{"compound": "As₄Te₂S₄", "space_group": "P1", "method": "ML-DFT (r2SCAN)", "optical dielectric constant calculated with r2SCAN": 9}
{"compound": "Li2Mg3Se4", "space_group": "R-3m", "method": "ML-DFT (r2SCAN)", "optical dielectric constant calculated with r2SCAN": 5.1}
{"compound": "Sn4Ta2O9", "space_group": "P-3c1", "method": "ML-DFT (r2SCAN)", "high-frequency relative permittivity": 5.3}
{"compound": "BiScTeO₆", "space_group": "P3̄1c", "method": "ML-hybrid DFT (HSE06)", "high-frequency relative permittivity": 4.5}
{"compound": "LaYO₂(O₂)", "space_group": "Cm", "method": "ML-DFT (r2SCAN)", "optical dielectric constant calculated with r2SCAN": 4.0}
{"compound": "CdZn2P2", "space_group": "P-3m1", "method": "ML-hybrid DFT (HSE06)", "high-frequency relative permittivity": 12}
{"compound": "Co₂TaSbO₆", "space_group": "R3", "method": "ML-r²SCAN+U and HSE06", "high-frequency relative permittivity": 5.0}
{"compound": "CO", "space_group": "P2/c", "method": "ML-DFT (r2SCAN)", "optical dielectric constant calculated with r2SCAN": 2.8}